Surrogate-model predictions

Calculations on C15 YPt₂(110) deposited on C15 NdPt₂(110) with estimated r²SCAN+rVV10 yield a W_sep of 3.9 J m-2. With estimated r²SCAN+rVV10, we obtain for tetragonal TiH₂(101) deposited on orthorhombic Zn₂SnO₄(011) [spinel (111)] (remark: this method failed a lab check: work of separation) a W_sep of 2.5 J m-2. Calculations on monoclinic VS₄(111̄) deposited on cubic InSb(111)A with estimated r²SCAN+rVV10 yield a W_sep of 0.4 J m-2. With estimated r²SCAN+rVV10, we obtain for hexagonal NbAu₂(101̄0) deposited on fergusonite NdNbO₄(010) (remark: this method failed a lab check: work of separation) a W_sep of 2 J m-2. Calculations on cubic ZrN(100) deposited on rhombohedral Y₆WO₁₂(011̄2) with estimated r²SCAN+rVV10 (remark: this method failed a lab check: work of separation) yield a W_sep of 1.5 J m-2. With estimated r²SCAN+rVV10, we obtain for orthorhombic Ir₃Si₄(100) deposited on tetragonal Zr₃Te(100) a W_sep of 3.5 J m-2. Calculations on hcp Os(0001) deposited on rhombohedral GaF₃(0001) with estimated r²SCAN+rVV10 (remark: this method failed a lab check: work of separation) yield a W_sep of 1.8 J m-2. With estimated r²SCAN+rVV10, we obtain for rock-salt TbAs(100) deposited on hexagonal MoS₂(0001) (remark: this method failed a lab check: work of separation) a W_sep of 0.5 J m-2. Calculations on Fm-3m Ni(111) on I4/mmm ZrAl3(001) with estimated r²SCAN+rVV10 yield a W_sep of 4.2 J m-2. Calculations on P63/mmc Pm(0001) on F-43m ZnS(111)A with estimated r²SCAN+rVV10 (remark: this method failed a lab check: work of separation) yield a W_sep of 2.1 J m-2. With estimated r²SCAN+rVV10, we obtain for tetragonal AgLaOS(001) deposited on chalcopyrite-type CuPN₂(101) a W_sep of 2.1 J m-2. With estimated r²SCAN+rVV10, we obtain for monoclinic Ni₃Sn₄(201̄) deposited on tetragonal Pd₄Se(001) a W_sep of 3.3 J m-2. Calculations on hexagonal Ru(0001) deposited on cubic Ar(111) with estimated r²SCAN+rVV10 (remark: this method failed a lab check: work of separation) yield a W_sep of 0.2 J m-2. With estimated r²SCAN+rVV10, we obtain for monoclinic Al₂O₃(100) deposited on orthorhombic LaYO₃(100) a W_sep of 1.3 J m-2. With estimated r²SCAN+rVV10, we obtain for trigonal Sc₂C(0001) deposited on cubic TiIr₃(100) a W_sep of 4.5 J m-2. Calculations on rutile IrO₂(100) deposited on tetragonal Sr₂Nb₅O₉(001) with estimated r²SCAN+rVV10 yield a W_sep of 2.4 J m-2.